# A fitted model's guesses (not simulated directly)

compound & symmetry & functional & result \\
\hline
ZrZnAu5 & P4/mmm & ML-r2SCAN & resistivity times mean free path along best axis 11.8 ×10⁻¹⁶ Ω m² \\
LaCu4Sb & Cmmm & ML-r2SCAN & largest atomic moment 0.139 μB \\